These calculated values have been blurred a little, so none is exact.

System: the Sc-for-Ga or Sc-for-In substitution at the heterointerface of In₀.₂₅Ga₀.₇₅As on (001)-oriented GaAs (1.56×10¹⁴ atoms/cm²); functional: approximate r²SCAN; shift in band alignment of In₀.₂₅Ga₀.₇₅As with respect to GaAs: 0.03 eV.
For SnS/ZrNI bilayer, the CBM of the top layer relative to the bottom layer at the approximate r2SCAN+rVV10 with HSE06 band edges level of theory is about 1.08 eV.
If you need the E_seg,min for Na in the W matrix (T = 850 K), approximate r²SCAN gives -1.32 eV.
Result for Te substituting for Ge at the interface between GaAs and the Ge(001) substrate (0.78×10¹⁴ atoms/cm²), approximate r²SCAN level, energy of segregation from the germanium interior to the interface: -0.2 eV.
When O migration by the interstitial mechanism in Al (Fm-3m, fcc) is treated with approximate r²SCAN, the barrier to long-range migration in three dimensions is about 1.50 eV.
For a vacancy of O next to interstitial H in rutile GeO2 (P42/mnm), we find the approximate r²SCAN metastable transition level ε(3+/2+) measured from the VBM to be about 1.4 eV.
Based on approximate r2SCAN+rVV10 with HSE06 band edges, the CBM of the top layer relative to the bottom layer for LaOBr/ZrSeS bilayer is estimated at about 2.4 eV.
The approximate r²SCAN prediction for the energy of segregation from the silicon interior to the interface of Sb in place of Ge or Si at the interface of Ge on Si(111) (1.95×10¹⁴ per cm²) is 0.05 eV.
